1. amorphous Co50Se35S15: ML-r2SCAN+rVV10 (remark: a learned potential made the glass) energy of formation from the elements -0.2 eV atom⁻¹
2. amorphous Ta64Co22Nb14 oxide: ML-r2SCAN+rVV10 (remark: a learned potential made the glass) energy of formation from the elements -2.8 eV atom⁻¹
3. amorphous Y69Fe18Al13 oxide: ML-r2SCAN+rVV10 (remark: a learned potential made the glass) energy of formation from the elements -3.5 eV atom⁻¹
4. non-crystalline Ti–Nb–Ge–O (19.5 at.% Ti, 8.3 at.% Nb, 4.2 at.% Ge and 68.1 at.% O): ML-r2SCAN+rVV10 (remark: a learned potential made the glass) energy of formation from the elements -3.0 eV atom⁻¹
5. a-Y₀.₅₁Nb₀.₄₉O₁.₉₉: ML-r2SCAN+rVV10 (remark: a learned potential made the glass) energy of formation from the elements -3.4 eV atom⁻¹
6. a-Ta₀.₇₈Si₀.₁₂Nb₀.₁O₂.₄₄: ML-r2SCAN+rVV10 (remark: a learned potential made the glass) energy of formation from the elements -3.0 eV atom⁻¹
7. amorphous scandium barium silicon oxynitride (Ba/(Sc+Ba+Si) = 0.45, Si/(Sc+Ba+Si) = 0.08, N/(N+O) = 0.47): ML-r2SCAN+rVV10 (remark: a learned potential made the glass) energy of formation from the elements -2.4 eV atom⁻¹
8. amorphous Ta52B26Hf22: ML-r2SCAN meta-GGA (remark: a learned potential made the glass) energy of formation from the elements -0.1 eV atom⁻¹
9. amorphous Hf₀.₅₂La₀.₁₉P₀.₂₉ alloy: ML-r2SCAN meta-GGA (remark: a learned potential made the glass) energy of formation from the elements -0.7 eV atom⁻¹
10. a-Sb₀.₄₂Te₀.₂₉Se₀.₂₉: ML-r2SCAN+rVV10 (remark: a learned potential made the glass) energy of formation from the elements -0.1 eV atom⁻¹
11. amorphous W₀.₆₇B₀.₃₃ alloy (2.189 g/cc): ML-r2SCAN+rVV10 (remark: a learned potential made the glass) energy of formation from the elements 0.2 eV atom⁻¹
12. amorphous Si64Mg28B8 oxide: ML-r2SCAN+rVV10 (remark: a learned potential made the glass) energy of formation from the elements -2.9 eV atom⁻¹
13. a-La₀.₇₂Sc₀.₂₄Ge₀.₀₄O₁.₅₂: ML-r2SCAN+rVV10 (remark: a learned potential made the glass) energy of formation from the elements -3.6 eV atom⁻¹
14. amorphous Ge13Te58S29: ML-r2SCAN+rVV10 (remark: a learned potential made the glass) energy of formation from the elements 0.0 eV atom⁻¹
15. amorphous silicon aluminum oxynitride (Al/(Si+Al) = 0.49, N/(N+O) = 0.38): ML-r2SCAN+rVV10 (remark: a learned potential made the glass) energy of formation from the elements -2.3 eV atom⁻¹
16. a-Sn₀.₇Si₀.₁₇W₀.₁₃O₂.₁₃: ML-r2SCAN+rVV10 (remark: a learned potential made the glass) energy of formation from the elements -2.0 eV atom⁻¹
17. amorphous Ag43Nb39Ga18 oxide: ML-r2SCAN+rVV10 (remark: a learned potential made the glass) energy of formation from the elements -2.0 eV atom⁻¹
18. amorphous Zr54Bi46 oxide: ML-r2SCAN+rVV10 (remark: a learned potential made the glass) energy of formation from the elements -2.7 eV atom⁻¹
19. amorphous Si18Te35S21Se26: ML-r2SCAN+rVV10 (remark: a learned potential made the glass) energy of formation from the elements -0.2 eV atom⁻¹
20. a-Si₀.₈₄Sn₀.₁₆O₂: ML-r2SCAN+rVV10 (remark: a learned potential made the glass) energy of formation from the elements -2.7 eV atom⁻¹
21. amorphous Ca69Ti23Ta8: ML-r2SCAN meta-GGA (remark: a learned potential made the glass) energy of formation from the elements 0.2 eV atom⁻¹
22. amorphous Sn53W15Se23Te9: ML-r2SCAN+rVV10 (remark: a learned potential made the glass) energy of formation from the elements 0.0 eV atom⁻¹
23. amorphous Fe₀.₆₂Si₀.₀₈B₀.₃ alloy: ML-r2SCAN meta-GGA (remark: a learned potential made the glass) energy of formation from the elements 0.0 eV atom⁻¹
24. a-Hf₀.₆₉Nb₀.₁₂Y₀.₁₁La₀.₀₈O₁.₉₆₅: ML-r2SCAN+rVV10 (remark: a learned potential made the glass) energy of formation from the elements -3.7 eV atom⁻¹